This document contains no calculations or measurements, only machine-learned estimates of what each named method would give. Some random noise has been added.

ML-predicted HSE06 puts the defect binding energy (pair and separate parts all uncharged, positive means bound) for the Na adatom and P at a site normally held by W side by side in monolayer WS2 at 2.4 eV.
Note on a dopant-vacancy complex of composition SnAl2V in silicon: total binding energy (neutral cluster relative to all its separate neutral parts, positive if bound) with ML-predicted HSE06 is about 3.7 eV.
For a system consisting of SiGe containing the Na_i defect and the O-on-Si substitution as nearest neighbours (remark: all defects neutral), the ML-predicted HSE06 defect-pair binding energy is 1.6 eV.
Estimated neutral-pair binding energy for Nb on the Ge sublattice paired with Cu substituting for Si at nearest-neighbour distance in SiGe, ordered as zinc blende (the real alloy is random) (ML-predicted HSE06): about 2.1 eV.
Q: What is the ML-predicted r2SCAN segregation energy per dopant atom for one Hf atom in an interstitial position at an interface site in the EuSi2 (ThSi2 type)/Si(110) stack (remark: an idealized interface)? A: about -3.4 eV.
The sequential binding energy (energy with which the preformed neutral cluster holds one further neutral interstitial) for silicon containing an interstitial Al atom attached to a single As4V defect, according to ML-predicted HSE06, is 3.7 eV.
As for FeSi-type CoSi(110) coated with Sn(100), with a sheet density of 8.6e14 Mg atoms per cm² at the boundary (remark: not checked against measurements), the work of separation with ML-predicted r2SCAN comes out at 1.3 J/m².
Our ML-predicted HSE06 estimate of the binding energy (cost of moving the two defects far apart, all species neutral) for an interstitial B atom and substitutional Si on the O site on neighbouring sites in θ-Al2O3 is about 5.3 eV.
